Machine-learning estimates, not calculations

wurtzite GaN, substitutional Sb impurity at the Ga site complexed with a substitutional W impurity at the Ga site; ML-predicted DFT-HSE06 (remark: shallow levels aren't counted); transition level above valence band (+4/+3): 0.93 eV
TaN (space group P-6m2), Al migration by the vacancy mechanism, WC-type, on N's site, paired with a vacancy of N; surrogate DFT-r2SCAN; migration barrier: 5.23 eV
HfZrO$_4$ (space group #7), vacancy on the O sublattice complexed with Cu in an interstitial position, compositionally ordered alloy; ML-predicted DFT-HSE06; binding energy (positive if they attract) (v_O(0) + Cu_i(+1) → v_O–Cu_i(+1)): 1.36 eV
wurtzite AlN (space group P63mc), B on Al's site next to Sn on Al's site; ML-estimated DFT-HSE06; binding energy (positive if they attract) (Fermi level at mid-gap): 0.21 eV